Surrogate-model predictions

With ML-estimated r2SCAN+rVV10, we obtain for TiNiSn (110)/Gd2Sn2O7 (110) an ideal work of separation (W_sep) of 1.7 J/m^2.
Calculations on BaS (100)/K2PdCl4 (001) with ML-estimated r2SCAN+rVV10 yield an ideal work of separation (W_sep) of 0.3 J/m^2.
Calculations on R-3m PtCoO2(01-12) on P42/ncm AuI(001) with ML-estimated r2SCAN+rVV10 (remark: this method failed a lab check: work of separation) yield an ideal work of separation (W_sep) of 0.5 J/m^2.
Calculations on NbAu2 (10-11)/Hf5Ge3 (10-11) with ML-estimated r2SCAN+rVV10 yield an ideal work of separation (W_sep) of 3.5 J/m^2.
Calculations on AlSb (100)/CaSe (100) with ML-estimated r2SCAN+rVV10 yield an ideal work of separation (W_sep) of 0.7 J/m^2.
With ML-estimated r2SCAN+rVV10, we obtain for SrPd2 (110)/SrTl (100) an ideal work of separation (W_sep) of 2.3 J/m^2.
With ML-estimated r2SCAN+rVV10, we obtain for Mg (0001) deposited on Sr-terminated SrZrO3 (101) (remark: this method failed a lab check: a work of adhesion's change between two substrates) a separation work of 0.7 J/m^2.
Calculations on Nb (111)/CaMg2Sb2 (0001) with ML-estimated r2SCAN+rVV10 (remark: this method failed a lab check: work of separation) yield an ideal work of separation (W_sep) of 2.5 J/m^2.